Within ML-r²SCAN, crystalline Ti3NbN4 in contact with amorphous Al2O3 (remark: a learned potential made the glass) is found to have a unrelaxed work of separation of 1.22 J/m².

MgFe2PtF12 (space group #163) (at 300 K) was studied in ML-r2SCAN+U, where its isotopically pure lattice thermal conductivity equals 4.7 W/(m K).

A (110)-oriented surface of RbLiHgTe2 (space group #119) was studied in ML-r2SCAN+rVV10, where its ionization potential equals 4.67 eV.

Within ML-r2SCAN+rVV10, melt-quenched amorphous 75.9GeO2–17.1SiO2–7La2O3 (mol%) (remark: a learned potential made the glass) is found to have a formation energy of -2.17 eV/atom.

bilayer NbFeTe4 was studied in ML-r2SCAN+rVV10 (remark: this method failed a lab check), where its work of separation equals 0.365 J/m².

Within ML-r²SCAN, LiNdO2 (space group I41/amd) is found to have an electronic permittivity of 3.85.

Within ML-r2SCANh, Ba7PbAl16O32 (space group #143) (remark: without LO-TO splitting) is found to have a highest zone-center phonon frequency of 951 cm⁻¹.

Within ML-r2SCAN+rVV10, a (10-11)-oriented surface of K3Bi2Br9 (space group #164) (from the bulk band edges) is found to have an ionization potential of 6.41 eV.

Within ML-r²SCAN, Ta2Sn6Ge2O21 (space group #12) is found to have an electronic permittivity by r2SCAN of 4.29.

Within ML-r²SCAN, Ba2Rh (space group C2/m) is found to have a plasma frequency of 2.19 eV.

TiCrGaC (space group #186) was studied in ML-r²SCAN, where its estimated band gap equals 0.00 eV.

InGaP2(100) [zincblende (110)] on CuBSe2(110), lattice match 2 was studied in ML-r2SCAN+rVV10 with HSE06 band edges, where its valence offset (film less substrate) equals -0.07 eV.

Within ML-r²SCAN, a neutral vacant O site in Ag6Al7O12 (space group #12) (O-rich) is found to have a formation energy of 4.58 eV.

Mg14CoVO16 (space group #47) was studied in ML-r2SCAN+U, with HSE06's ε∞, where its static dielectric constant equals 10.0.

InF3(0001) on InGaO3(10-10), lattice match 2 was studied in ML-r2SCAN+rVV10 with HSE06 band edges, where its valence offset (film less substrate) equals -2.92 eV.

VH2 on AlN(10-10) was studied in ML-r2SCAN with HSE06 band edges (remark: this method failed a lab check), where its electron barrier equals 2.42 eV.